# A fitted model's guesses for possibly hypothetical materials

compound  theory  remark  per-atom formation energy [eV/atom]
amorphous Al29.2Si11.9O41.2N17.7  ML-r2SCAN  a learned potential made the glass  -2.44
amorphous Si24.4Ti13.1O37.5N25  ML-r2SCAN  a learned potential made the glass  -2.13
amorphous titanium magnesium silicon oxide (Ti0.35Mg0.33Si0.32O1.67)  ML-r2SCAN  a learned potential made the glass  -2.98
amorphous Si47Mg39Ta14 oxynitride with 27% N  ML-r2SCAN  a learned potential made the glass  -2.38
amorphous S-Si-Ga-Se-Sb (20 at.% Si, 14 at.% Ga, 13 at.% Se and 8 at.% Sb, balance S)  ML-r²SCAN+D3  a learned potential made the glass  -0.51
amorphous Te-Sb-Si (25 at.% Sb and 17 at.% Si, balance Te)  ML-r²SCAN+D3  a learned potential made the glass  0.02
amorphous Si88Ti12 oxynitride with 6% N  ML-r2SCAN  a learned potential made the glass  -2.80
amorphous Ta15.4Y10.7Si10.7O37.9N25.3  ML-r2SCAN  a learned potential made the glass  -2.36
amorphous Si19Sb14Te53Se14  ML-r²SCAN+D3  a learned potential made the glass  -0.06
amorphous Sb-S-As (38 at.% S and 15 at.% As, balance Sb)  ML-r²SCAN+D3  a learned potential made the glass  -0.06
amorphous Si37S48Te15  ML-r²SCAN+D3  a learned potential made the glass  -0.44
amorphous silicon lanthanum titanium oxide (Si0.55La0.4Ti0.05O1.8)  ML-r2SCAN  a learned potential made the glass  -3.30
amorphous Si21.6Y17.6O43.2N17.6  ML-r2SCAN  a learned potential made the glass  -2.75
amorphous As13Ga5Te55Se27  ML-r²SCAN+D3  a learned potential made the glass  0.01
amorphous Al52Si48 oxynitride with 37% N  ML-r2SCAN  a learned potential made the glass  -2.26
amorphous Ge-Te-S-Bi (34 at.% Te, 12 at.% S and 6 at.% Bi, balance Ge)  ML-r²SCAN+D3  a learned potential made the glass  -0.01
amorphous As-Ge (47 at.% Ge, balance As)  ML-r²SCAN+D3  a learned potential made the glass  -0.06
amorphous Te-Sb-Se (34 at.% Sb and 22 at.% Se, balance Te)  ML-r²SCAN+D3  a learned potential made the glass  -0.06
amorphous scandium tantalum aluminum lanthanum oxide (Sc0.6Ta0.18Al0.12La0.1O1.68)  ML-r2SCAN  a learned potential made the glass  -3.37
amorphous Si33.8Sc1.9Sr1.9O43.1N19.4  ML-r2SCAN  a learned potential made the glass  -2.30
amorphous La43Si39Hf18 oxynitride with 23% N  ML-r2SCAN  a learned potential made the glass  -2.90
amorphous scandium tantalum silicon oxide (Sc0.5Ta0.34Si0.16O1.92)  ML-r2SCAN  a learned potential made the glass  -3.24
amorphous S-Ga-Se-Si (33 at.% Ga, 17 at.% Se and 14 at.% Si, balance S)  ML-r²SCAN+D3  a learned potential made the glass  -0.55
amorphous Ta12.6Si12.3Y8.3O62.7N4  ML-r2SCAN  a learned potential made the glass  -3.02